Estimated by a model fitted to DFT

With ML-HSE06, we obtain for boron on the germanium site next to magnesium substituting for germanium in zinc-blende SiGe (F-43m) (an ordered alloy) a neutral complex dissociation energy of 0.38 eV.